Estimates from a network trained on simulations for possibly hypothetical materials (not first-principles results):

Ag₂Ge₂O₅ (Ccc2, orthorhombic)
functional: ML-r²SCAN shifted to the HSE06 gap
c-axis refractive index at 589 nm: 1.97